Surrogate-model predictions

Task: estimate the ML-r2SCAN+rVV10 result for Ta2N(0001) grown on Ti2C(111).
Answer: interfacial work of separation 6.59 J/m2

Task: estimate the ML-r2SCAN+rVV10 result for Cu(100) grown on Cu3VSe4(100) (remark: this method failed a lab check: work of separation).
Answer: interfacial work of separation 1.13 J/m2